Estimates for ideal, clean interfaces

film of cubic SiC2N4 (111) on rhombohedral Sr3P2O8 (0001) by estimated r²SCAN+rVV10 => ideal work of separation (W_sep) 1.21 J/m2
film of cubic Na (100) on cubic Ni (110) by estimated r²SCAN+rVV10 => ideal work of separation (W_sep) 1.55 J/m2
Sb(0001) on RuO2(110) (rutile structure) by estimated r²SCAN+rVV10 (remark: this method has passed no lab check, and failed one on pairs that react) => separation work 1.03 J/m2
Fm-3m Cu(100) on Fdd2 Sr3P4(110) by estimated r²SCAN+rVV10 (remark: this method failed a lab check: work of separation) => ideal work of separation (W_sep) 1.43 J/m2
film of tetragonal Nb3Si2 (111) on cubic ErMg (100) by estimated r²SCAN+rVV10 => ideal work of separation (W_sep) 2.99 J/m2
film of monoclinic Co2Al9 (101) on cubic ZnTe (110) by estimated r²SCAN+rVV10 (remark: this method failed a lab check: work of separation) => ideal work of separation (W_sep) 1.06 J/m2
film of hexagonal Re (0001) on orthorhombic ScAlN2 (110) [wurtzite (10-10)] by estimated r²SCAN+rVV10 (remark: this method failed a lab check: work of separation) => ideal work of separation (W_sep) 2.55 J/m2
film of orthorhombic Nb2B3 (010) on orthorhombic Ga (111) by estimated r²SCAN+rVV10 => ideal work of separation (W_sep) 3.28 J/m2
film of hexagonal Os (0001) on cubic LuIr2 (111) by estimated r²SCAN+rVV10 => ideal work of separation (W_sep) 5.32 J/m2
Im-3m Na(111) on P3121 AlAsO4(0001) by estimated r²SCAN+rVV10 (remark: this method failed a lab check: work of separation) => ideal work of separation (W_sep) 1.92 J/m2
film of cubic ScPtSb (110) on tetragonal CaWO4 (101) by estimated r²SCAN+rVV10 => ideal work of separation (W_sep) 0.92 J/m2
film of trigonal Ti3O (10-10) on orthorhombic Ti3B4 (001) by estimated r²SCAN+rVV10 => ideal work of separation (W_sep) 3.06 J/m2
film of hexagonal TaGe2 (0001) on rhombohedral KSmS2 (10-14) by estimated r²SCAN+rVV10 (remark: this method failed a lab check: work of separation) => ideal work of separation (W_sep) 0.97 J/m2
P-6m2 WC(10-10) on P4/mmm Ba2Nb5O9(001) by estimated r²SCAN+rVV10 => ideal work of separation (W_sep) 2.79 J/m2
film of cubic Nb3Au (110) on monoclinic Ta6S (10-1) by estimated r²SCAN+rVV10 => ideal work of separation (W_sep) 5.03 J/m2
interface between Pt (111) and W5Si3 (101) by estimated r²SCAN+rVV10 (remark: this method has passed no lab check, and failed one on pairs that react) => separation work 4.77 J/m2
film of tetragonal TaMoN (001) on hexagonal Ti3SiC2 (0001) by estimated r²SCAN+rVV10 => ideal work of separation (W_sep) 3.58 J/m2
interface between NiAl (110) and LaPO4 (010) by estimated r²SCAN+rVV10 (remark: this method failed a lab check: a work of adhesion's change between two substrates) => separation work 0.51 J/m2
film of cubic TmMg (100) on monoclinic YTaO4 (001) by estimated r²SCAN+rVV10 (remark: this method failed a lab check: work of separation) => ideal work of separation (W_sep) 2.24 J/m2
film of cubic YIr2 (111) on monoclinic Sc2Si2O7 (110) by estimated r²SCAN+rVV10 (remark: this method failed a lab check: work of separation) => ideal work of separation (W_sep) 1.6 J/m2
film of cubic LuMg (111) on hexagonal C (0001) by estimated r²SCAN+rVV10 => ideal work of separation (W_sep) 1.16 J/m2
film of tetragonal MnIr (112) on tetragonal SnO2 (100) by estimated r²SCAN+rVV10 (remark: this method failed a lab check: work of separation) => ideal work of separation (W_sep) 2.03 J/m2
P21/m TiS3(101) on Fm-3m SrTe(100) by estimated r²SCAN+rVV10 => ideal work of separation (W_sep) 0.35 J/m2
film of hexagonal Ru (10-11) on SiO2 (110) [I-42d] by estimated r²SCAN+rVV10 (remark: this method failed a lab check: work of separation) => ideal work of separation (W_sep) 1.85 J/m2